Learned estimates of DFT results for possibly hypothetical materials (not simulated directly):

## Ba4Al11Ge3Bi2Au6 (space group C2/m, No. 12)
ML-r²SCAN results
stiffness matrix element C33: 104 GPa

## NiPt3Ga4 (space group R3)
ML-r²SCAN results
g(E_F): 0.225 per eV per atom

## MgMn2Sb2O8 (space group Cmce)
ML-r²SCAN+U results
largest atomic magnetic moment: 4.2 Bohr magnetons

## Tl3Na4Si3O12Br (space group P-43n, No. 218)
ML-r²SCAN results
polaron binding energy for electrons: 118 meV